Please note that all values here are machine-learned estimates of the indicated method's results, not actual calculations or measurements. Some random noise has been added.

System: the nearest-neighbour pair of Cu substituting for W and Te occupying one Se site in monolayer WSe2; functional: ML-predicted HSE06; neutral-pair binding energy (positive when the pair is more stable than its separate neutral parts): about 0.7 eV.
With the ML-predicted HSE06 functional, the binding energy (cost of moving the two defects far apart, all species neutral) for substitutional Au on the Ga site and the O_As substitutional defect on neighbouring sites in GaAs (F-43m) works out to 1.51 eV.
Method: ML-predicted HSE06; property: pairing energy (isolated neutral defects minus neutral pair, positive if bound); structure: the nearest-neighbour pair of an interstitial Mo atom and N on the C sublattice in SiC (F-43m); value: 1.43 eV.
The ML-predicted HSE06 prediction for the total binding energy of a vacant site bordered by one Bi and three B in substitutional positions in Ge (Fd-3m) (remark: all defects neutral) is 2.16 eV.
